Neural-network predictions (not first-principles results):

## SrAu2Se4 (strontium gold selenide) (I4_1/a)
ML-r2SCAN results
B_0: 47 GPa

## intermetallic Ti8Mo3Al5 (Pm-3m)
ML-r2SCAN results
B_0: 146 GPa

## intermetallic YScRh4 (F-43m)
ML-r2SCAN results
B_0: 175 GPa

## In4Si5B2Mo3 (P-6)
ML-r2SCAN results
B_0: 109 GPa